# Approximate values from a learned model for known or invented materials (not simulated directly)

(110)-oriented orthorhombic Sc₂Sn surface (Cmcm) / ML-DFT-r2SCAN / vacuum work function: 3.3 eV
(105)-oriented tetragonal SmPd₄Au₄ surface (I4/mmm) / ML-DFT-r2SCAN / vacuum work function: 4.5 eV